Values estimated by a neural network for known or invented materials (not first-principles results):

LaSc3Au4 (space group Pmma) by ML-DFT-r2SCAN → theoretical density 10.4 g/cm³
cadmium hexafluorozirconate (CdZrF₆) (space group Cmme) by ML-DFT-HSE06 → electronic contribution to the polarizability 8.2 Å³ per formula unit